Q: What does ML-HSE06 + SOC give for Hg₀.₅Zn₀.₅S₀.₀₆₂₅Se₀.₄₃₇₅Te₀.₅/Hg₀.₀₆₂₅Cd₀.₇₅Mg₀.₁₈₇₅Se, strained to ZnTe (001) (remark: this method failed a lab check)?
A: The conduction band offset Ec(Hg₀.₀₆₂₅Cd₀.₇₅Mg₀.₁₈₇₅Se) − Ec(Hg₀.₅Zn₀.₅S₀.₀₆₂₅Se₀.₄₃₇₅Te₀.₅) is 0.19 eV.

Q: What does ML-HSE06 + SOC give for In0.625Al0.375As/In0.75Ga0.25As0.375P0.625 on MgSe0.9375Te0.0625(001) (remark: this method failed a lab check)?
A: The conduction band offset Ec(In₀.₇₅Ga₀.₂₅As₀.₃₇₅P₀.₆₂₅) − Ec(In₀.₆₂₅Al₀.₃₇₅As) is -0.17 eV.

Q: What does ML-HSE06 + SOC give for Ga₀.₅₆₂₅In₀.₄₃₇₅As/AlP₀.₉₃₇₅As₀.₀₆₂₅, strained to AlP₀.₄₃₇₅Sb₀.₅₆₂₅ (001) (remark: this method failed a lab check)?
A: The conduction band offset Ec(AlAs₀.₀₆₂₅P₀.₉₃₇₅) − Ec(In₀.₄₃₇₅Ga₀.₅₆₂₅As) is 0.21 eV.

Q: What does ML-HSE06 + SOC give for In₀.₃₁₂₅Ga₀.₆₈₇₅As₀.₇₅Sb₀.₂₅/MgTe₀.₇₅Se₀.₂₅, strained to Zn₀.₅Mg₀.₅Se (001) (remark: this method failed a lab check)?
A: The conduction band offset Ec(MgSe₀.₂₅Te₀.₇₅) − Ec(In₀.₃₁₂₅Ga₀.₆₈₇₅As₀.₇₅Sb₀.₂₅) is 0.84 eV.

Q: What does ML-HSE06 + SOC give for Si/Zn₀.₁₂₅Mg₀.₈₇₅S₀.₈₇₅Se₀.₁₂₅, strained to Si₀.₇₅Ge₀.₂₅ (001) (remark: this method failed a lab check)?
A: The conduction band offset Ec(Zn₀.₁₂₅Mg₀.₈₇₅S₀.₈₇₅Se₀.₁₂₅) − Ec(Si) is 0.57 eV.

Q: What does ML-HSE06 + SOC give for Al₀.₁₂₅Ga₀.₈₇₅As₀.₃₇₅Sb₀.₆₂₅/In₀.₃₁₂₅Al₀.₆₈₇₅As₀.₈₇₅P₀.₁₂₅, strained to Sn (110) (remark: this method failed a lab check)?
A: The conduction band offset Ec(In₀.₃₁₂₅Al₀.₆₈₇₅As₀.₈₇₅P₀.₁₂₅) − Ec(Al₀.₁₂₅Ga₀.₈₇₅As₀.₃₇₅Sb₀.₆₂₅) is 0.12 eV.

Task: estimate the ML-HSE06 + SOC result for Al₀.₇₅Ga₀.₂₅As₀.₁₈₇₅P₀.₆₂₅Sb₀.₁₈₇₅/In₀.₅₆₂₅Al₀.₄₃₇₅As₀.₁₈₇₅P₀.₈₁₂₅, strained to GaAs₀.₆₂₅P₀.₃₇₅ (110) (remark: this method failed a lab check).
Answer: conduction band offset Ec(In₀.₅₆₂₅Al₀.₄₃₇₅As₀.₁₈₇₅P₀.₈₁₂₅) − Ec(Al₀.₇₅Ga₀.₂₅As₀.₁₈₇₅P₀.₆₂₅Sb₀.₁₈₇₅) 0.03 eV

Task: estimate the ML-HSE06 + SOC result for In₀.₅Al₀.₁₂₅Ga₀.₃₇₅As/GaAs, strained to InP (001) (remark: this method failed a lab check).
Answer: conduction band offset Ec(GaAs) − Ec(In₀.₅Al₀.₁₂₅Ga₀.₃₇₅As) 0.10 eV